formula	symmetry	case	theory	remark	result
triclinic O7 P2 Sn1 Zn1	P-1, triclinic	-	ML-r²SCAN	-	modulus of rigidity 27.7 GPa
Bi3GaSi6O18	P3	(01-12) surface, from the bulk band edges	ML-r²SCAN	-	ionization potential 7.20 eV
monolayer h-BN on TiTe2	-	-	ML-r2SCAN+rVV10	-	ideal work of separation (unrelaxed) 0.25 J m-2
ErZn12 on AlSb(001)	-	-	ML-r2SCAN with HSE06 band edges	this method failed a lab check; 4f levels left out	Schottky barrier to the conduction band 0.88 eV
(Sm,Nd)O_x-inserted amorphous SiO2/HfO2 (inserted cations: 50% Sm, 50% Nd)	-	-	ML-r²SCAN	a learned potential made the glass; this method failed a lab check; the HfO2 is largely crystalline	threshold-voltage change (ΔV_TH) -0.547 V
Pd2Ga on 4H-SiC(000-1)	-	-	ML-r2SCAN with HSE06 band edges	this method failed a lab check	Schottky barrier to the conduction band 1.21 eV
β-Al0.25In0.5Ga1.25O3/β-Al0.25Ga1.75O3 heterojunction grown on β-Al0.5In0.5GaO3(001)	-	-	an ML model of a dielectric-dependent hybrid + SOC	this method failed a lab check	conduction band lineup (second layer measured from the first layer) 0.23 eV
hexagonal La3 Sb5 Zr1 (11-20)	P6_3/mcm, hexagonal	-	ML-r2SCAN+rVV10	-	surface energy per unit area 0.88 J m-2
rhombohedral As3 Cl18 Cs3 K4 Rb2	R3, rhombohedral	-	ML-r2SCAN+rVV10	-	electron effective mass m* 2.62 m_0
triclinic Cs2 F12 Li1 Pb1 Rh1 Tl2	P1, triclinic	-	ML-r2SCAN and HSE06	-	clamped-ion dielectric permittivity ε(∞) 2.63
Ni2Ga3 on Si(001), with Ge segregation	-	-	ML-r2SCAN with HSE06 band edges	this method failed a lab check	Schottky barrier to the conduction band 0.51 eV
CsSe4	P21/c	(100) surface	ML-r²SCAN	-	ionization potential 4.36 eV
LaCu2O4	Fddd	-	ML-HSE06	-	estimated energy band gap 1.45 eV
amorphous Nb62H38 at 1.779 g/cm³	-	-	ML-r2SCAN+rVV10	a learned potential made the glass	E-modulus 119 GPa
crystalline PtC on a-Al2O3, with 2 O/nm² at the interface	-	-	ML-r²SCAN	a learned potential made the glass; this method failed a lab check	effective work function 5.06 eV
orthorhombic Ba2 Bi1 C1	Pbam, orthorhombic	-	ML-r2SCAN+rVV10, quasi-harmonic to first order	-	direction-averaged linear expansion coefficient α_L(300 K) computed with the r2SCAN functional 15.8 ×10⁻⁶ K⁻¹